| Compound | Symmetry | Functional | Mean ε2 over 800–2500 nm (interband only, no Drude term) |
|---|---|---|---|
| Er3Ir3Sn8 | Immm, no. 71 | ML-r2SCAN | 31.7 |